# Output of a DFT surrogate for known or invented materials (not calculations)

amorphous Fe40Zr32Hf15Ti13 oxide / ML-r²SCAN+rVV10 (remark: a learned potential made the glass) / mass density: 5.92 g/cm3
amorphous Ga44In39Sn17 oxide / ML-r²SCAN+rVV10 (remark: a learned potential made the glass) / formation energy: -1.87 eV per atom